Neural-network predictions for real and hypothetical materials (not calculations):

When monoclinic Y2SeSO6F2 [P2_1/c] is calculated with ML-r²SCAN, the electron polaron binding is 328 meV.
We ran ML-r²SCAN on Na$_4$Mn$_5$O$_{12}$ [C2] and found that its electron polaron binding is 178 meV.
We ran ML-r2SCAN+rVV10 and r2SCAN on AgCdInS$_3$ [Cm] and found that its electron polaron binding is 13 meV.
We ran ML-r²SCAN on Rb3AlCl6 [P21/c] and found that its electron polaron binding is 99 meV.
We ran ML-r²SCAN on SrMg2P2 [P-3m1] and found that its electron polaron binding is 36 meV.
When Ge(SeO$_4$)$_2$ [P$\bar{3}$] is calculated with ML-r²SCAN, the electron polaron binding is 131 meV.
When B$_6$Sb [R$\bar{3}$m] is calculated with ML-r²SCAN, the electron polaron binding is 1 meV.
When Ca$_6$CdSn(BO$_3$)$_6$ [R$\bar{3}$] is calculated with ML-r²SCAN, the electron polaron binding is 183 meV.
We ran ML-r²SCAN on AgGaOSe [P2$_1$/c] and found that its electron polaron binding is 24 meV.
We ran ML-r2SCAN+rVV10 and r2SCAN on Sr$_2$MgCl$_6$ [Pmmn] and found that its electron polaron binding is 96 meV.
When Gd$_2$W$_3$O$_{12}$ (gadolinium tungstate) [P1] is calculated with ML-r²SCAN, the electron polaron binding is 303 meV.
When Lu$_3$NbO$_7$ [C2/m] is calculated with ML-r²SCAN, the electron polaron binding is 327 meV.
When Li2Er2B2TeO10 [C2/c] is calculated with ML-r²SCAN, the electron polaron binding is 185 meV.
When Ba$_2$Y$_3$ScO$_8$ [Fd$\bar{3}$m] is calculated with ML-r²SCAN, the electron polaron binding is 152 meV.
When InAgSeS [I4$_1$md] is calculated with ML-r2SCAN+rVV10 and r2SCAN, the electron polaron binding is 10 meV.
When Sr$_2$P$_7$Cl [P2$_1$/m] is calculated with ML-r2SCAN+rVV10 and r2SCAN, the electron polaron binding is 38 meV.